# Predictions of a model fitted to DFT for real and hypothetical materials (not first-principles results)

hexagonal Sr$_{5}$Br$_{3}$O$_{12}$F [P6$_{3}$/m] by ML-DFT (r2SCAN) => highest polar longitudinal frequency 810 cm-1
BaRaZnF6 [P1] by ML-r2SCAN+U and HSE06 => highest polar longitudinal frequency 475 cm-1
garnet-type Ca$_{3}$In$_{2}$Ge$_{3}$O$_{12}$ by ML-DFT (r2SCAN) => highest polar longitudinal frequency 797 cm-1
monoclinic Zn$_{2}$Si$_{2}$Sb$_{3}$P [C2] by ML-r2SCAN+rVV10 and r2SCAN => highest polar longitudinal frequency 425 cm-1
K3In2RhO6 [C2/m] by ML-DFT (r2SCAN) => highest polar longitudinal frequency 567 cm-1
rhombohedral CdAlPS [R3m] by ML-DFT (r2SCAN) => highest polar longitudinal frequency 478 cm-1
Ru2Si3 [P-4c2] by ML-DFT (r2SCAN) => highest polar longitudinal frequency 496 cm-1
orthorhombic Rb2PrCl5 [Pnma] by ML-r2SCAN and r2SCAN+rVV10 => highest polar longitudinal frequency 258 cm-1